According to ML-r2SCAN, a neutral missing Ni atom (Va<sub>Ni</sub>) in Ni<sub>3</sub>V in Pm-3m, cubic (Ni-rich chemical potentials) has an energy of formation of 1.62 eV.
According to ML-r²SCAN+rVV10, a neutral missing Te atom (VTe) in Sb<sub>3</sub>ScTe<sub>6</sub> in P-1, triclinic (Te-rich chemical potentials) has an energy of formation of 1.27 eV.
According to ML-r²SCAN+rVV10, a neutral sulfur monovacancy in triclinic PrSr12Ba4AsS16 in P-1, No. 2 (S-rich limit) has an energy of formation of 5.27 eV.
At the ML-r2SCAN level, a neutral missing C atom (VC) in AgCTi<sub>2</sub> in P6<sub>3</sub>/mmc, hexagonal (C-rich chemical potentials) shows an energy of formation of 3.31 eV.
At the ML-r²SCAN+rVV10 level, a neutral Li vacancy in RbLiHfTe3 in P21/m (Li-rich) shows an energy of formation of 2.03 eV.
According to ML-r2SCAN, a neutral Zn vacancy in Ti2Zn4Cu12SiGe2 in Imma (Zn-rich) has an energy of formation of 0.88 eV.
At the ML-r2SCAN level, a neutral Ga vacancy in Ta10Ga6B in P-31m (Ga-rich) shows an energy of formation of 3.09 eV.
At the ML-r²SCAN+rVV10 level, a neutral Ge vacancy in Al7HgGe8Bi9 in P4/mmm (Ge-rich) shows an energy of formation of 0.55 eV.
At the ML-r2SCAN level, a neutral missing Au atom (VAu) in AuCaCo<sub>3</sub>La in Pmm2, orthorhombic (Au-rich chemical potentials) shows an energy of formation of 1.91 eV.
According to ML-r2SCAN, a neutral missing Te atom (VTe) in In<sub>2</sub>Pd<sub>9</sub>Te in P4/mmm, tetragonal (Te-rich chemical potentials) has an energy of formation of 2.38 eV.
At the ML-r2SCAN level, a neutral missing C atom (VC) in C<sub>7</sub>Nb<sub>10</sub> in C2/m, monoclinic (C-rich chemical potentials) shows an energy of formation of 1.65 eV.
According to ML-r2SCAN, a neutral missing N atom (VN) in N<sub>4</sub>Sc<sub>2</sub>U in C2/m, monoclinic (N-rich chemical potentials) has an energy of formation of 1.89 eV.